Estimates, from a fitted model

For each compound: ML-estimated band gap [eV]; ML-estimated average volume per atom [Å³ per atom]; ML-estimated Young's modulus E [GPa]; ML-estimated enthalpy of formation [eV/atom]
Na3HoI6 = 3.85 39 16.3 -1.5
Er₂TiZr₂O₉ = 3.66 12.3 228 -3.7
Pr2Er6WSeS13 = 1.52 22 97 -2.1
LiMg₀.₄Ca₀.₆N (space group F4̄3m) = 2.88 12.1 158 -0.80
Li₈H₂₂N₂OLa₂I₈ = 3.89 17.7 20.2 -0.80
Ce₂K₈Br₁₈O₅₃ = 3.23 16.6 27.3 -0.58
Ce₂.₇La₀.₃Ag₀.₈₁SnS₇ (space group P6₃) = 1.92 24 73 -1.8
AgAl₅S₈ = 3.33 21 62 -1.2
CdSe₀.₂₆Te₀.₇₄ (space group F4̄3m) = 1.42 32 40.1 -0.55
Nb₂Na₂SrO₇ (space group Cmcm) = 3.47 13.1 148 -2.9
CoFeAs₄ = 0.22 15.4 239 -0.28
WRb₂Se₄ (space group Pnma) = 1.97 34 15.5 -0.9
SnInAlO₄ = 3.06 13.5 116 -2.3
ScAgSe₂ = 1.35 22 63 -1.2
HgAg₄Cr₃SbS₉ = 1.05 19.1 67 -0.50
Cs₂CdSn₃Se₇.₉₈S₀.₀₂ = 1.99 33 25.0 -0.74